Task: estimate the ML model of the study of adsorption in HSE06+D4 (starting from r2SCAN's structures) result for a Ni(0001) slab (P6$_3$/mmc).
Answer: hydrogen adsorption energy E$_{ads}$ at the HSE06-D4 level -0.71 eV

Q: What does ML-RPBE give for a Bi$_4$Po$_3$(01-18) slab (R-3m)?
A: The DFT (RPBE) adsorption energy for H* is 0.51 eV.